Estimates from a network trained on simulations (not simulated directly)

Calculations on Pbam Y4C5(100) on C2/c MgGeO3(110), fit 2 with ML-r2SCAN+rVV10 with HSE06 band edges (remark: this method failed a lab check) yield a Schottky barrier Φ_p of 4.43 eV. With ML-r2SCAN+rVV10 with HSE06 band edges, we obtain for a hexagonal Zn(0001)/orthorhombic Si2N2O(010) Schottky contact, fit 3 (remark: this method failed a lab check) a Schottky barrier Φ_p of 2.51 eV. With ML-r2SCAN+rVV10 with HSE06 band edges, we obtain for I4/mcm Zr2Ni(101) on R-3m RbSmS2(10-11), fit 2 (remark: this method failed a lab check; 4f levels left out) a Schottky barrier Φ_p of 2.84 eV. Calculations on an orthorhombic MoP2(021)/zircon-type ZrSiO4(100) Schottky contact, fit 3 with ML-r2SCAN+rVV10 with HSE06 band edges (remark: this method failed a lab check) yield a Schottky barrier Φ_p of 4.47 eV. With ML-r2SCAN+rVV10 with HSE06 band edges, we obtain for P213 PtAl(100) on R-3 TiNb3O6(11-20) (remark: this method failed a lab check) a Schottky barrier Φ_p of 0.83 eV. Calculations on a face-centered cubic Th(100)/rock-salt NiO(100) Schottky contact with ML-r2SCAN+rVV10 with HSE06 band edges (remark: this method failed a lab check) yield a Schottky barrier Φ_p of 2.35 eV. Calculations on a trigonal ZrTe2(0001)/hexagonal InN(0001)A Schottky contact with ML-r2SCAN+rVV10 with HSE06 band edges (remark: this method failed a lab check) yield a Schottky barrier Φ_p of 1.51 eV. With ML-r2SCAN+rVV10 with HSE06 band edges, we obtain for Fd-3m LaPt2(111) on R-3c AlF3(11-20) (remark: this method failed a lab check) a Schottky barrier Φ_p of 7.80 eV. Calculations on a H-phase Ti2AlN(0001)/rhombohedral double perovskite Ba2BiSbO6(10-14) Schottky contact with ML-r2SCAN+rVV10 with HSE06 band edges (remark: this method failed a lab check) yield a Schottky barrier Φ_p of 1.84 eV. With ML-r2SCAN+rVV10 with HSE06 band edges, we obtain for a NaCl-type TbAs(100)/hexagonal BaNiO3(11-20) Schottky contact (remark: this method failed a lab check; 4f levels left out) a Schottky barrier Φ_p of 2.78 eV. With ML-r2SCAN+rVV10 with HSE06 band edges, we obtain for an orthorhombic CaTi2O4(001)/lorándite TlAsS2(001) Schottky contact (remark: this method failed a lab check) a Schottky barrier Φ_p of 1.52 eV. Calculations on Cmcm HfGe2(010) on I-4 ZnIn2Se4(100) with ML-r2SCAN+rVV10 with HSE06 band edges (remark: this method failed a lab check) yield a Schottky barrier Φ_p of 1.28 eV. Calculations on a hexagonal La(0001)/cubic GaP(111)B Schottky contact with ML-r2SCAN+rVV10 with HSE06 band edges (remark: this method failed a lab check) yield a Schottky barrier Φ_p of 1.04 eV. Calculations on a cubic LaSn3(110)/hexagonal CaAgP(10-10) Schottky contact with ML-r2SCAN+rVV10 with HSE06 band edges (remark: this method failed a lab check) yield a Schottky barrier Φ_p of 0.01 eV. Calculations on a B1 HoS(100)/orthorhombic MoO3(100) Schottky contact with ML-r2SCAN+rVV10 with HSE06 band edges (remark: this method failed a lab check; 4f levels left out) yield a Schottky barrier Φ_p of 3.02 eV. With ML-r2SCAN+rVV10 with HSE06 band edges, we obtain for a cubic YZn(100)/cubic CaO(100) Schottky contact (remark: this method failed a lab check) a Schottky barrier Φ_p of 3.96 eV. With ML-r2SCAN+rVV10 with HSE06 band edges, we obtain for a 3C-Ag(111)/cubic FeS2(100) Schottky contact (remark: this method failed a lab check) a Schottky barrier Φ_p of 1.72 eV. With ML-r2SCAN+rVV10 with HSE06 band edges, we obtain for an orthorhombic ScGe(010)/orthorhombic V2MoO8(010) Schottky contact (remark: this method failed a lab check) a Schottky barrier Φ_p of 2.01 eV. Calculations on a hexagonal YCu5(10-10)/cubic ZnS(110) Schottky contact with ML-r2SCAN+rVV10 with HSE06 band edges (remark: this method failed a lab check) yield a Schottky barrier Φ_p of 2.18 eV. With ML-r2SCAN+rVV10 with HSE06 band edges, we obtain for a face-centered cubic Rh(100)/cubic Y3Al5O12(100) Schottky contact (remark: this method failed a lab check) a Schottky barrier Φ_p of 3.77 eV. Calculations on P-421c Pd4S(100) on I-42d CdSiAs2(101) with ML-r2SCAN+rVV10 with HSE06 band edges (remark: this method failed a lab check) yield a Schottky barrier Φ_p of 0.53 eV. Calculations on Fm-3m Ag(110) on Fddd Sc2Te3(001) with ML-r2SCAN+rVV10 with HSE06 band edges (remark: this method failed a lab check) yield a Schottky barrier Φ_p of 0.17 eV. With ML-r2SCAN+rVV10 with HSE06 band edges, we obtain for Pmmn TaNi3(001) on R-3 ZnPtF6(01-12) (remark: this method failed a lab check) a Schottky barrier Φ_p of 2.99 eV. Calculations on Im-3m Mo(110) on Fm-3m PbTe(111) with ML-r2SCAN+rVV10 with HSE06 band edges (remark: this method failed a lab check) yield a Schottky barrier Φ_p of 0.86 eV.